According to ML-r2SCAN with HSE06 band edges, N(O) in X1 phase yttrium orthosilicate (remark: further charges may be stable) has a (0/-1) defect level above the top of the valence band of 2.22 eV. According to ML-r2SCAN, V5Mn15Ge4Sb12 (021) (Pbca, No. 61) has a surface energy σ of 0.88 J/m². According to ML-HSE06, Ni(Na) in SnNa2S2 (Pbcn, No. 60) (remark: further charges may be stable) has a (+1/0) defect level above the top of the valence band of 0.93 eV. At the ML-r2SCAN with HSE06 band edges level, Mn(Cu) in MnCuO2 (R-3m, No. 166) (remark: further charges may be stable) shows a (0/-1) defect level above the top of the valence band of 1.80 eV.